Estimates, from a fitted model

For each compound: ML-estimated Debye temperature θ_D [K]; ML-estimated heat conductivity [W/(m K)]; ML-estimated bulk modulus [GPa]; ML-estimated melting point [K]
Fe0.44Co0.56 (space group Im-3m) | 472 123 183 1700
TbSrNiO4 | 408 3.05 141 1800
EuSi$_{12}$Pd$_4$ | 342 9.6 120 1300
Cu$_4$AgY (space group F$\bar{4}$3m) | 288 32.8 113 1300
BaGdNiTe3 | 184 0.87 40.2 1500
Cr$_{1.8}$Fe$_{0.2}$GeC | 507 8.4 180 1500
W$_6$Ir$_6$C | 354 16.6 386 2500
Fe$_{0.94}$Cr$_{0.06}$Se$_{0.963}$ | 208 3.74 33.3 1200
Cu$_2$ZrMg | 327 35.5 97 1200
SrSiP$_2$ | 330 5.6 61 1600
SnB$_2$Ir$_2$ | 295 16.4 216 1700
Ba2C3Zn | 250 2.16 45.7 1400
Ru$_5$C$_{19}$O$_{19}$ | 243 6.1 13.4 680
OsC$_2$ | 605 73 379 2300
Ti3In0.7Ga0.3 | 376 4.82 109 1700
SrDy$_2$ | 149 7.0 24.5 1200
Cu$_3$LuAl$_7$ | 459 41.1 107 1300
YMg$_5$ | 351 28.9 42.3 980
LiP2Au | 259 2.80 63 1000
Sr3MnPtO6 | 381 1.89 132 1900
SrNiSn2 | 241 19.1 61 1300
Sm7Ir3 | 179 2.37 66 1400
RhIn$_5$Sb$_2$ (space group I4/mcm) | 188 11.2 62 810
Fe$_4$Pd$_9$La | 287 23.8 154 1500